Estimates for ideal, clean interfaces

{"compound": "MgB2 (0001)/BaS (100) stack", "method": "ML-r2SCAN+rVV10", "remark": "this method failed a lab check: work of separation", "work of separation [J/m²]": 0.77}